Surrogate-model predictions

ML-HSE06 gives the Ga self-interstitial adjacent to vanadium in an interstitial position in β-Ga<sub>2</sub>O<sub>3</sub> a binding energy of the complex for (Ga<sub>i</sub>-vanadium<sub>i</sub>)<sup>+2</sup> from Ga<sub>i</sub><sup>+1</sup> + vanadium<sub>i</sub><sup>+1</sup> (positive = bound) of 0.52 eV. estimated HSE06 gives N on C's site next to Sb on Si's site in 3C-SiC (space group F-43m) a binding energy of the complex for (N<sub>C</sub>-Sb<sub>Si</sub>)<sup>+1</sup> from N<sub>C</sub><sup>+1</sup> + Sb<sub>Si</sub><sup>+1</sup> + e⁻ (positive = bound) of -0.21 eV. ML-estimated HSE06 gives As on Al's site next to Cl on O's site in alpha-Al2O3 (space group R-3c) a binding energy of the complex for (As<sub>Al</sub>-Cl<sub>O</sub>)<sup>-1</sup> from As<sub>Al</sub><sup>-2</sup> + Cl<sub>O</sub><sup>+1</sup> (positive = bound) of 1.84 eV. ML-estimated HSE06 gives P on N's site next to interstitial N in β-Si3N4 (space group P63/m) a binding energy of the complex for (P<sub>N</sub>-N<sub>i</sub>)<sup>0</sup> from P<sub>N</sub><sup>0</sup> + N<sub>i</sub><sup>0</sup> (positive = bound) of 1.43 eV. ML-HSE06 predicts that a Se substitutional on S adjacent to vanadium in an interstitial position in 2H-MoS<sub>2</sub> (space group P6<sub>3</sub>/mmc, No. 194) (remark: shallow levels aren't counted) has a (+2/+1) double donor level above the valence band of 0.8 eV. ML-predicted HSE06 predicts that a substitutional Ag impurity adjacent to a substitutional As impurity in diamond cubic Si has a binding energy of the complex for (Ag<sub>Si</sub>-As<sub>Si</sub>)<sup>0</sup> from Ag<sub>Si</sub><sup>-1</sup> + As<sub>Si</sub><sup>+1</sup> (positive = bound) of 1.06 eV. surrogate HSE06 gives W migration by the interstitial mechanism in ZrO2 (space group P21/c) (monoclinic, charge +4) a migration barrier of 2.52 eV. ML-HSE06 gives a Se substitutional on O adjacent to a W substitutional on In in cubic In<sub>2</sub>O<sub>3</sub> a binding energy of the complex for (Se<sub>O</sub>-W<sub>In</sub>)<sup>+2</sup> from Se<sub>O</sub><sup>0</sup> + W<sub>In</sub><sup>+3</sup> + e⁻ (positive = bound) of 0.16 eV. surrogate HSE06 gives a Cl substitutional on As adjacent to H in an interstitial position in B3 AlAs a binding energy of the complex for (Cl<sub>As</sub>-H<sub>i</sub>)<sup>-1</sup> from Cl<sub>As</sub><sup>0</sup> + H<sub>i</sub><sup>-1</sup> (positive = bound) of 0.71 eV. ML-HSE06 gives a Mn substitutional on B adjacent to a Sb substitutional on B in h-BN (space group P6<sub>3</sub>/mmc, No. 194) a binding energy of the complex for (Mn<sub>B</sub>-Sb<sub>B</sub>)<sup>-2</sup> from Mn<sub>B</sub><sup>-1</sup> + Sb<sub>B</sub><sup>-1</sup> (positive = bound) of 0.4 eV. ML-HSE06 gives Cr hopping between interstitial positions in wurtzite ZnO (space group P6<sub>3</sub>mc, No. 186) (singly positive) a migration barrier of 0.83 eV. surrogate HSE06 predicts that a Ga substitutional on La adjacent to a Sn substitutional on La in A-type La<sub>2</sub>O<sub>3</sub> (remark: shallow levels aren't counted) has a (-3/-5) transition level above the valence band of 5.01 eV.